Estimates, from a fitted model

For each compound: ML-estimated bulk modulus [gigapascals]; ML-estimated polycrystalline Young's modulus [gigapascals]; ML-estimated formation energy [eV/atom]
Mo0.7723Ta0.0406Zr0.034B2, 270, 478, -0.43
FeGeNa₆O₆, 59, 66, -1.8
HfS₈Zn₆, 65, 80, -1.1
NdFeAsO₀.₈F₀.₂, 100, 121, -1.9
GeNb₂SiTbTi, 130, 196, -0.71
SmFeSr (P-62m), 28, 29.6, 0.07
cobalt niobium gallium carbide (CoNbGaC), 190, 247, -0.41
Y-V-Ni compound YVNi₃, 130, 141, -0.31
iron chromium oxide (Fe₀.₂₉Cr₁.₇₁O₃), 220, 252, -2.3
yttrium rhenium oxide (Y₂Re₂O₇), 190, 232, -2.7
Ga2Se1.31Te1.69, 34, 47.7, -0.64
Yb-Fe-Sn compound YbFeSn, 69, 91, -0.42
ScCr0.98S0.02B2O6 (R-3), 180, 247, -2.9
rubidium hydride (RbH₃), 10, 17.9, -0.15
O₁₄SbZr, 22, 34.4, -0.75
indium zirconium chloride (In₀.₉₄Zr₀.₅Cl₃.₀₆), 17, 21.9, -1.6
CrNaO₆Sn₂, 160, 196, -2.1
Sr(NNi3)2, 150, 153, -0.22
Bi2SnS4, 40, 52, -0.40
gadolinium copper cobalt oxide (GdCu₀.₅Co₀.₅O₂.₉₆₈) (Pnma, orthorhombic), 160, 157, -2.5
strontium manganese hydride (SrMnH₉), 32, 58, -0.16
Cu₃ScTe₃, 53, 68, -0.59
MgB1.88C0.12, 140, 271, -0.23
calcium telluride (CaTe₂), 39, 55, -1.2